A fitted model's guesses for real and hypothetical materials (not calculations).

Q: What does ML-RPBE give for the (0001) surface of tantalum aluminum silicide (Ta2AlSi2) [P-3m1]?
A: The ΔE_N (RPBE) is -0.51 eV.

Task: estimate the ML-r²SCAN result for Fe7Sn2SiP2 [I4/mmm].
Answer: free-carrier plasma frequency 2.90 eV

Task: estimate the ML-r2SCAN+rVV10 with HSE06 band edges result for ML α-In2Se3 (tetrahedral In down) in contact with Y (0001) (remark: this method failed a lab check).
Answer: electron barrier height 0.39 eV

Q: What does ML-r2SCAN+rVV10 with HSE06 band edges give for CdAs2O6 (10-10)/Ca2Si (001)?
A: The VBO (CdAs2O6 − Ca2Si) is -3.84 eV.